Compound; Symmetry; Method; Permittivity at 633 nm (ε2)
AgCa3Ti; P21/m, No. 11; ML-r2SCAN; 11.9
Gd4PtRh3; Imm2, No. 44; ML-r2SCAN; 22.8
BaRhBi2; Cmcm; ML-r²SCAN+rVV10; 13.5
AlMgSn2; P21/m, No. 11; ML-r2SCAN; 33.9
iron monophosphide; P-6m2, No. 187; ML-r2SCAN; 20.9
P2Pt5Sr; Immm, No. 71; ML-r2SCAN; 15.2
La56Mg3ZnCr3In; P-1; ML-r2SCAN; 22.0
SiMg3P; Imm2; ML-r2SCAN; 7.9
CuGaTi; P63/mmc, No. 194; ML-r2SCAN; 17.1
AuGa6Zn2; P-3m1, No. 164; ML-r2SCAN; 25.3
HfLi7Sb2; I4/mmm; ML-r2SCAN; 8.9
Mo6Ta5Ti; Immm, No. 71; ML-r2SCAN; 15.1
Co3ZnTe2; P6/mmm; ML-r2SCAN; 18.7
Cu2Pd13; P-1, No. 2; ML-r2SCAN; 19.0
Hg24In7NiSb6Tm; P2/c, No. 13; ML-r2SCAN; 26.5
Al4Ca2Pt3Sn; P-4m2, No. 115; ML-r2SCAN; 16.6